Rough figures, taken from calculations and perturbed at random

compound, case, functional, E_mig for 3D diffusion [eV]
zinc blende SZn, "interstitial sodium diffusion, 1+ charge state", approximate DFT-r2SCAN, 0.64